Surrogate-model predictions

Within ML-estimated HSE06, a nearest-neighbor pair of an extra, interstitial Na atom and a Li interstitial in wurtzite GaN is found to have a binding energy of the pair in charge state +2 of -0.29 eV.